Neural-network predictions:

ML-r²SCAN+D3 gives melt-quenched amorphous Ge<sub>31</sub>Sb<sub>26</sub>Se<sub>43</sub> (remark: a learned potential made the glass) an estimated gap without tail states of 1.20 eV.